README: all listed values are machine-learned estimates of what the stated method would give and should not be cited as calculations or measurements. Some random noise has been added.

Next is the nearest-neighbour pair of substitutional Au on the Ge site and the Hf-on-Ge substitution in SiGe, ordered as zinc blende (the real alloy is random), where ML-predicted HSE06 puts the binding energy (energy released when two neutral defects form a neutral pair) at 0.9 eV.
Note that the ML-predicted HSE06 cluster binding energy (isolated neutral vacancy and dopants minus the neutral cluster) for the P2V complex in silicon is 3.5 eV.
ML-predicted HSE06 | Se occupying one Si site adjacent to interstitial Pd in SiGe (F-43m) | pair binding strength (energy by which the neutral pair lies below its separate neutral constituents) | 0.9 eV
ML-predicted HSE06 attachment energy (one extra neutral interstitial joining a neutral cluster, positive if bound) for an extra Pd atom between lattice sites added to a single Sn4V defect in Si: 1.6 eV.
Result for Zr substituting for Ge and Al at a site normally held by Si in adjacent positions in the SiGe lattice, ML-predicted HSE06 level, defect-pair binding energy (all species neutral, positive for attraction): about 0.43 eV.
System: the Pt_Si substitutional defect and Nb occupying one Si site on neighbouring sites in Si (Fd-3m); functional: ML-predicted HSE06; binding energy (separated minus paired, all defects neutral): 2.0 eV.
Estimated neutral binding energy (referenced to the two isolated neutral defects, positive if pairing is favoured) for the first-neighbour pair formed by interstitial Ta and the Zn_Ge substitutional defect in Ge (Fd-3m) (ML-predicted HSE06): 1.6 eV.
System: an extra W atom between lattice sites trapped by a monovacancy with one B substituted in its first shell in Ge; functional: ML-predicted HSE06; capture energy (drop in energy on adding one neutral interstitial to the neutral cluster): about 4.72 eV.
The ML-predicted HSE06 data give the defect-pair binding energy for the Mg-on-Si substitution directly beside the Be_Ge substitutional defect in SiGe, ordered as zinc blende (the real alloy is random) (remark: all defects neutral) as 1.1 eV.
Evaluating the binding energy (drop in energy from two distant neutral defects to one neutral pair) for interstitial Pt as a nearest neighbour of one vanadium atom in place of a host Si atom in silicon with ML-predicted HSE06 gives 1.12 eV.
Note that the ML-predicted HSE06 pair stabilization energy (energy saved by combining two neutral defects into a neutral complex) for a pair of adjacent defects in SiGe, ordered as zinc blende (the real alloy is random) comprising the Ru interstitial and a single Fe atom replacing Ge is 1.58 eV.
